Learned estimates of DFT results for possibly hypothetical materials (not first-principles results).

Q: What does ML-r²SCAN+rVV10 give for InSbTe (R-3m)?
A: The K0 is 24.4 GPa.

Q: What does ML-r²SCAN+rVV10 give for Ag2CaSi2 (I4/mmm)?
A: The K0 is 87 GPa.

Task: estimate the ML-r2SCAN meta-GGA result for Co7Ga16Ti6 (Imma).
Answer: K0 137 GPa

Task: estimate the ML-r²SCAN+rVV10 result for La2AlSe5 (Pmc21).
Answer: K0 63 GPa